Surrogate-model predictions

Q: What does estimated r2SCAN+rVV10 give for an In2S3 (001)/KF (100) junction?
A: The work of separation is 0.48 J/m².

Q: What does estimated r2SCAN+rVV10 give for I4/mmm NbGa3(001) on P63/mmc Mo2GaC(0001)?
A: The work of separation is 4.78 J/m².

Task: estimate the estimated r2SCAN+rVV10 result for a NbIr3 (100)/tetragonal MoO2 (100) junction.
Answer: work of separation 2.97 J/m²

Task: estimate the estimated r2SCAN+rVV10 result for CuPd (110) deposited on Ga-terminated Ti2GaC (0001) (211 MAX type) (remark: this method has passed no lab check, and failed one on pairs that react).
Answer: work of separation 3.61 J/m²